Surrogate-model predictions for materials that may not exist (not simulated directly).

Rb₂ZnNp₃O₁₂ (rubidium zinc neptunium oxide) (space group I4₁/acd) by ML-r2SCAN -> m_e* 12.6 m_e
amorphous S83La17 oxynitride with 50% N by ML-r²SCAN+rVV10 (remark: a learned potential made the glass) -> dens. 3.68 g/cc
Sr2UCuTe2S7 (space group P1), (011) surface by ML-r²SCAN+rVV10 -> valence band maximum below the vacuum level 5.30 eV
Ca₆O₈Sb (space group Fm3̄m), single Ca ↔ Sb site swap, charge: 0 by ML-r2SCAN -> E_f (close antisite pair) 1.16 eV